{"formula": "(100)-oriented LiInSi surface", "sg": "#216", "xc": "ML-r²SCAN", "surface energy σ [J/m^2]": 0.9}
{"formula": "Nb2V3Si2Sn2Mo3C4", "sg": "P1", "case": "(1-20) surface", "xc": "ML-r²SCAN", "surface energy σ [J/m^2]": 1.7}
{"formula": "Ti4Ta2C5", "sg": "Amm2", "case": "(131) surface", "xc": "ML-r²SCAN", "surface energy σ [J/m^2]": 2.2}
{"formula": "(120)-oriented Ag2ZnSiS4 surface", "sg": "#82", "xc": "ML-r²SCAN+rVV10", "surface energy σ [J/m^2]": 0.6}